# Machine-learning estimates for known or invented materials

amorphous Si62Mg29Ti9 oxide was studied in ML-r2SCAN (remark: a learned potential made the glass), where its estimated E_g including tail states equals 3.20 eV.

Within ML-HSE06, amorphous Si63Y28Ti9 oxynitride with 14% N (remark: a learned potential made the glass) is found to have an estimated E_g including tail states of 3.89 eV.

non-crystalline Al0.63Mg0.21Ta0.16O1.555 was studied in ML-HSE06 (remark: a learned potential made the glass), where its estimated E_g including tail states equals 5.15 eV.

non-crystalline Ga0.18Ge0.06Sb0.22Se0.54 was studied in ML-r²SCAN+D3 (remark: a learned potential made the glass), where its estimated bandgap energy with band tails omitted equals 1.56 eV.